ML-QSGW predicts that IrWO4 (space group Pnna, no. 52) has an estimated band gap of 1.18 eV.
ML-DFT (r2SCAN) predicts that a dilute Sb impurity in Ge (space group P6/mmm, no. 191) has an enthalpy of solution from the pure element of 0.68 eV.
ML-hybrid DFT (HSE06) predicts that MnHf2TaN5 (space group P-1) has an estimated band gap of 1.65 eV.
ML-r²SCAN+U gives Mn7IrO16 (space group Cmmm, no. 65) an estimated band gap of 0.00 eV.
ML-DFT (r2SCAN) predicts that Ga4Ag2Ge3Au9 (space group Immm, no. 71) has a modulus of rigidity of 18.6 GPa.
ML-r²SCAN+rVV10 predicts that P63mc ZnS(10-10) [4H polytype] on Pm-3m TlBr(110) (remark: this method failed a lab check) has a work of interfacial separation of 0.51 J/m2.
ML-r²SCAN+rVV10 with HSE06 band edges gives NiAl(110) on PbWO4(101) (scheelite structure) a Schottky barrier to the conduction band of 1.74 eV.
ML-r²SCAN+rVV10 with HSE06 band edges gives orthorhombic perovskite-structured CaZrO3(001) with an Ag(001) overlayer a Schottky barrier to the conduction band of 2.01 eV.
ML-DFT (r2SCAN) gives amorphous Si45Y31Al24 oxide (remark: a learned potential made the glass) an estimated Eg including tail states of 4.62 eV.
ML-hybrid DFT (HSE06) gives C8H8AgN3O3 (space group P-1, no. 2) an estimated band gap of 3.79 eV.
ML-hybrid DFT (HSE06) predicts that Tb(CO3)F (space group P-62m, no. 189) (remark: 4f levels left out) has an estimated band gap of 7.06 eV.
ML-r²SCAN+rVV10 gives V-terminated cubic perovskite-structured SrVO3(001) with a K(110) overlayer (remark: this method failed a lab check) a work of separation (WoS) of 1.30 J/m2.
ML-DFT (r2SCAN) predicts that the Fe6V2O9 (201) surface (space group Pmmn, no. 59) has an ionisation energy of 3.36 eV.
ML-r²SCAN+rVV10 predicts that NaBiS2 (space group C2/m, no. 12) has a formation energy of -0.86 eV atom⁻¹.
ML-r²SCAN+rVV10 predicts that CaHgGe6Bi10As2 (space group P-3m1) has a formation energy of -0.01 eV atom⁻¹.
ML-DFT (r2SCAN) predicts that the MgZr2Al3 (10-17) surface (space group R-3m, no. 166) has a surface energy σ of 1.70 J/m2.